Surrogate-model predictions

crystal  method  remark  ideal work of separation [J/m2]
tetragonal yttrium disilicide (101) deposited on rhombohedral nickel carbide (11-23)  estimated r2SCAN+rVV10  -  3.35
copper (111)/tungsten carbide-type tantalum nitride (10−10) stack  estimated r2SCAN+rVV10  this method has passed no lab check, and failed one on pairs that react  1.94